Machine-learning estimates, not calculations

We ran surrogate HSE06 hybrid DFT on Ga on Si's site next to interstitial H in β-Si3N4 (P63/m) and found that its binding energy (positive if they attract) (Fermi level at the conduction band's bottom) is -0.46 eV.

We ran ML-HSE06 hybrid DFT on a pair made of a hafnium atom occupying a titanium lattice site and an interstitial cobalt atom (Hf_Ti–Co_i) in rutile TiO2 and found that its binding energy (positive if they attract) (Hf_Ti(0) + Co_i(+2) → Hf_Ti–Co_i(+2)) is -0.01 eV.

When a pair made of an antimony atom occupying a carbon lattice site and a silicon monovacancy (SbC–VSi) in 4H-SiC is calculated with estimated HSE06 hybrid DFT, the binding energy (positive if they attract) (Sb_C(+2) + v_Si(0) → Sb_C–v_Si(+2)) is 4.24 eV.

We ran ML-HSE06 hybrid DFT on a pair made of a zinc atom occupying an indium lattice site and an interstitial carbon atom (Zn_In–C_i) in bixbyite In2O3 (Ia-3, No. 206) and found that its binding energy (positive if they attract) (Zn_In(-1) + C_i(+4) → Zn_In–C_i(+3)) is 3.08 eV.

When a pair made of an aluminum monovacancy and an interstitial sodium atom (V_Al–Na_i) in alpha-Al2O3 is calculated with estimated HSE06 hybrid DFT, the binding energy (positive if they attract) (v_Al(-3) + Na_i(+1) → v_Al–Na_i(-2)) is 2.83 eV.

We ran ML-predicted HSE06 hybrid DFT on a pair made of a tin atom occupying a gallium lattice site and an interstitial iron atom (Sn_Ga–Fe_i) in β-Ga2O3 (C2/m, No. 12) and found that its binding energy (positive if they attract) (Sn_Ga(+1) + Fe_i(0) → Sn_Ga–Fe_i(+1)) is 0.01 eV.

When La on Ga's site next to Zn on Ga's site in wurtzite GaN (P63mc) is calculated with ML-estimated HSE06 hybrid DFT, the binding energy (positive if they attract) (La_Ga(+1) + Zn_Ga(0) → La_Ga–Zn_Ga(+1)) is 0.49 eV.

We ran ML-HSE06 hybrid DFT on a pair made of a chlorine atom occupying an oxygen lattice site and a niobium atom occupying a zirconium lattice site (ClO–NbZr) in monoclinic ZrO2 (P21/c, No. 14) and found that its binding energy (positive if they attract) (Cl_O(+1) + Nb_Zr(+1) → Cl_O–Nb_Zr(+2)) is -0.09 eV.